Estimates, from a fitted model

# ML-estimated elastic constant C33 [GPa]; ML-estimated linear expansion coefficient [10⁻⁶/K]
Ag₃YF₆: 76 20
CePS4: 67 12
Nd₂Zr₂Se₂O₅: 181 8.0
YAsPd: 150 13
Tb₀.₃Ce₀.₇: 49.3 7.7